{"compound": "52TiO2–24ZnO–24SiO2 glass (mol%)", "method": "ML-r2SCAN+rVV10", "remark": "a learned potential made the glass", "density [g/cm³]": 3.77}